Estimated by a model fitted to DFT

We ran ML-predicted r²SCAN+rVV10 on a hexagonal silicon nitride (10-10)/orthorhombic molybdenum trioxide (100) junction and found that its work of interfacial separation is 1.5 J m⁻².
When a Td-WTe₂(001)/orthorhombic palladium monosilicide (111) junction is calculated with ML-predicted r²SCAN+rVV10, the work of interfacial separation is 1 J m⁻².
When a tetragonal niobium tetratelluride (111)/hexagonal Pm(0001) junction is calculated with ML-predicted r²SCAN+rVV10, the work of interfacial separation is 2.2 J m⁻².
When I4/mmm WSi2(001) on P6/mmm YSi2(10-11) is calculated with ML-predicted r²SCAN+rVV10, the work of interfacial separation is 2.2 J m⁻².
When Ni(001) on Mo-ended SrMoO3(001) (cubic perovskite structure) is calculated with ML-predicted r²SCAN+rVV10 (remark: this method has passed no lab check, and failed one on pairs that react), the work of separation (WoS) is 2.8 J m⁻².
When Fd-3m Ge(100) on Cmcm AgCuS(010) is calculated with ML-predicted r²SCAN+rVV10, the work of interfacial separation is 1.5 J m⁻².
We ran ML-predicted r²SCAN+rVV10 on a trigonal dititanium oxide (10-10)/hexagonal sodium phosphide (0001) junction (remark: this method failed a lab check: work of separation) and found that its work of interfacial separation is 1.4 J m⁻².
When an orthorhombic Ag₃Sn(100)/trigonal CaO₂H₂(0001) junction is calculated with ML-predicted r²SCAN+rVV10 (remark: this method failed a lab check: work of separation), the work of interfacial separation is 0.4 J m⁻².
We ran ML-predicted r²SCAN+rVV10 on a cubic gallium phosphide (110)/cubic zinc aluminate (110) junction and found that its work of interfacial separation is 1.2 J m⁻².
We ran ML-predicted r²SCAN+rVV10 on Pd(111) on B-ended ScB2(11−21) (aluminium diboride structure) (remark: this method has passed no lab check, and failed one on pairs that react) and found that its work of separation (WoS) is 4.6 J m⁻².
We ran ML-predicted r²SCAN+rVV10 on P213 CoSi(100) on P-4m2 InGaSb2(100) [zincblende (110)] (remark: this method failed a lab check: work of separation) and found that its work of interfacial separation is 1.4 J m⁻².
When P4/mmm FePt(100) on P6422 TaSi2(10-10) is calculated with ML-predicted r²SCAN+rVV10, the work of interfacial separation is 5.1 J m⁻².